* a-Zr0.7Y0.3O1.85 on a 4H-SiC substrate: ML-r²SCAN with hybrid band edges (remark: a learned potential made the glass; this method failed a lab check) electron tunneling barrier 0.28 eV
* a-Ta2Ti2O9 on a Si substrate: ML-r²SCAN with hybrid band edges (remark: a learned potential made the glass; this method failed a lab check) electron tunneling barrier 0.33 eV
* a-Al0.5Ta0.5O1.71N0.19 on a GaN substrate: ML-r²SCAN with hybrid band edges (remark: a learned potential made the glass; this method failed a lab check) electron tunneling barrier 1.58 eV
* amorphous Ge2Nb2O9 on Ge: ML-r²SCAN with hybrid band edges (remark: a learned potential made the glass; this method failed a lab check) electron tunneling barrier 1.44 eV
* amorphous Lu0.7Sn0.3O1.65 on GaN: ML-r²SCAN with hybrid band edges (remark: a learned potential made the glass; this method failed a lab check) electron tunneling barrier 0.20 eV
* a-Ge0.6Al0.4O0.72P0.72 on a GaAs substrate: ML-r²SCAN with hybrid band edges (remark: a learned potential made the glass; this method failed a lab check) electron tunneling barrier 1.22 eV
* amorphous B0.7La0.3O1.09N0.27 on SiGe: ML-r²SCAN with hybrid band edges (remark: a learned potential made the glass; this method failed a lab check) electron tunneling barrier 2.79 eV
* amorphous Si0.7Ta0.3O2.15 on 4H-SiC: ML-r²SCAN with hybrid band edges (remark: a learned potential made the glass; this method failed a lab check) electron tunneling barrier 1.53 eV